Note: every value here is a machine-learned estimate of the named method's result; none was calculated or measured. Some random noise has been added.

When a molybdenum–carbon defect pair (Mo_i–C_O) in C-type yttrium oxide is treated with ML-HSE06, the binding energy (positive if they attract) (between neutral defects) is about 5.50 eV.
Method: ML-HSE06; property: binding energy; structure: a defect pair in 1L-MoTe₂ with substitutional Mg on the Te site next to the Cr adatom (remark: all defects neutral); value: 1.1 eV.
The ML-HSE06 data give the E_bind (neutral defects, energy cost of separating the pair) for the Auᵢ-Taᵢ complex in zinc blende Si₀.₅Ge₀.₅ (F-43m, an ordered alloy) as 1.0 eV.
Checked the ML-HSE06 binding energy (positive if they attract) (between neutral defects) for Re on Si's site next to interstitial Nb in zinc-blende SiGe (F-43m, an ordered alloy) and got 2.3 eV.
Within ML-r²SCAN, the interfacial dopant segregation energy for substitutional Be on the Ge site at the interface of Ge(111) with an overlayer of YPt₃ (remark: an idealized interface) comes to -0.7 eV.
The short answer is that the ML-r²SCAN+rVV10 work of separation for Ta(110) on corundum-structured Al₂O₃(11-20) with N at 1 monolayer coverage where the two meet (remark: this method failed a lab check: a work of adhesion's change between two substrates) is 2.1 J m-2.
Q: What is the ML-r²SCAN+rVV10 interfacial work of separation for CeO₂(111) coated with Sn(100), with 7.9e14 Cr atoms per square centimetre at the boundary (remark: this method failed a lab check: a work of adhesion's change between two substrates)? A: 1.6 J m-2.
For an interface between HfRu and Si(001) containing a substitutional Bi atom (remark: an idealized interface), the interface segregation energy (lowest-energy interface site minus semiconductor bulk site) expected from ML-r²SCAN is -0.8 eV.
The value we adopt for the ML-HSE06 complex binding energy for neutral defects (energy released on pairing) of the (As_In–Cr_i) defect complex in bixbyite indium oxide is 0.92 eV.
System: N at an interstitial site at the plane of contact between Au and Si(110) (remark: an idealized interface); functional: ML-r²SCAN; interface segregation energy (referenced to the dopant inside the semiconductor, negative if the best interface site attracts it): -1.7 eV.
This section concerns the interface between Cu(111) and Cu₂O(111) containing Ti at 0.56 monolayer coverage (remark: not checked against measurements), whose relaxed adhesion energy (work per area to split the interface, minimized over which surface keeps the impurity) in ML-r²SCAN is 1.8 J m-2.
The value we adopt for the ML-r²SCAN segregation energy (negative when the best interface site is more stable than a site inside the semiconductor) of Ga on a host lattice site at the Ge(001) face beneath a layer of ZrSi (remark: an idealized interface) is -0.49 eV.
Result for the Ir(111)/GaN(10-10) interface after the addition of 1.4e15 atoms/cm² of P (remark: this method failed its lab check), ML-r²SCAN+rVV10 level, work of separation (relaxed separated slabs minus the joined interface, per unit area, with the impurity on its preferred side): about 1.3 J m-2.
The ML-HSE06 prediction for the binding energy (positive if they attract) (between neutral defects) of Au substituting for Ge neighboring H substituting for Ge in zinc-blende SiGe (an ordered alloy) is about 0.8 eV.
Checked the ML-r²SCAN interfacial work of separation for the Cd(0001)-on-β-gallia-structured Al₂O₃(100) interface carrying O at a coverage of 1/3 ML (remark: not checked against measurements) and got about 0.5 J m-2.
Based on ML-r²SCAN, the interface segregation energy (referenced to the dopant inside the semiconductor, negative if the best interface site attracts it) for an extra Mo atom between lattice sites at the plane of contact between LaGa₂ and Si(001) (remark: an idealized interface) is estimated at -1.8 eV.
As for the Au(001)/TiSi(110) interface after the addition of an amount of O equivalent to 0.54 ML (remark: not checked against measurements), the interfacial work of separation (both surfaces relaxed, impurity retained by the one that binds it more strongly) with ML-r²SCAN comes out at 0.98 J m-2.
Result for Sb occupying one Si site at an interface site in the C₄₉-TiSi₂/SiGe(110) stack (remark: an idealized interface), ML-r²SCAN level, interface segregation energy (referenced to the dopant inside the semiconductor, negative if the best interface site attracts it): -1.0 eV.
